Estimates for ideal, clean interfaces

P63/mmc InGaO3(0001) on Pm-3m BaSnO3(110) by ML-estimated r2SCAN+rVV10 -> W_sep 1.83 J/m^2
Pt₂Ge(101̄0)/Ir(111) stack by ML-estimated r2SCAN+rVV10 -> W_sep 3.76 J/m^2
Nb₅Si₃(101)/CuTe(001) stack by ML-estimated r2SCAN+rVV10 -> W_sep 1.53 J/m^2
interface between Cr(110) and wolframite-type ZnWO₄(010) by ML-estimated r2SCAN+rVV10 (remark: this method failed a lab check: a work of adhesion's change between two substrates) -> W_sep 1.87 J/m^2
ScPt₃(111)/Sr₃P₂O₈(0001) stack by ML-estimated r2SCAN+rVV10 (remark: this method failed a lab check: work of separation) -> W_sep 1.23 J/m^2
LiGa(111)/Nb₃Ge(111) stack by ML-estimated r2SCAN+rVV10 -> W_sep 2.5 J/m^2
F-43m AlP(110) on Fm-3m LiI(100) by ML-estimated r2SCAN+rVV10 -> W_sep 0.33 J/m^2
R-3m Bi(0001) on I-42d ZnGeP2(110) by ML-estimated r2SCAN+rVV10 (remark: this method failed a lab check: work of separation) -> W_sep 0.5 J/m^2
ScSi(010)/Zr₂Si(101) stack by ML-estimated r2SCAN+rVV10 -> W_sep 2.29 J/m^2
Pt(110)/Ni₂In₃(0001) stack by ML-estimated r2SCAN+rVV10 -> W_sep 3.99 J/m^2
TiTc(100)/Ti₃AlN(100) stack by ML-estimated r2SCAN+rVV10 -> W_sep 4.7 J/m^2
Cmcm YSi(111) on P-4m2 Si3Ge(112) [diamond structure (110)] by ML-estimated r2SCAN+rVV10 (remark: this method failed a lab check: work of separation) -> W_sep 2.32 J/m^2
TaO₂(100)/Y₂C(0001) stack by ML-estimated r2SCAN+rVV10 -> W_sep 2.41 J/m^2
LaRh(010)/monoclinic HfO₂(111) stack by ML-estimated r2SCAN+rVV10 (remark: this method failed a lab check: work of separation) -> W_sep 1.17 J/m^2
Ni₃N(101̄1)/Zr₂InN(0001) stack by ML-estimated r2SCAN+rVV10 -> W_sep 4.9 J/m^2
Pa(110)/CuInSe₂(110) stack by ML-estimated r2SCAN+rVV10 (remark: this method failed a lab check: work of separation) -> W_sep 2.24 J/m^2